Provenance: each value below was estimated by a machine-learned model emulating the named method, and none was calculated or measured. Some random noise has been added.

Next is bulk 2H-MoS2 containing Ti on the Mo sublattice and an extra Ti atom between lattice sites as nearest neighbours, where estimated HSE06 puts the neutral-state binding energy at 2.0 eV.
System: substitutional Si on the S site and the Ag_i defect in adjacent positions in the MoS2 (P63/mmc) lattice; functional: estimated HSE06; pair stabilization energy (energy saved by combining two neutral defects into a neutral complex): 1.16 eV.
In this work, the binding energy (drop in energy from two distant neutral defects to one neutral pair) for the Cd_B substitutional defect next to a single N interstitial in BN (F-43m) at the estimated HSE06 level is 1.8 eV.
With the estimated HSE06 functional, the defect-pair binding energy for a single Au interstitial and S at an interstitial site side by side in SiC (F-43m) (remark: all defects neutral) works out to about 2.1 eV.
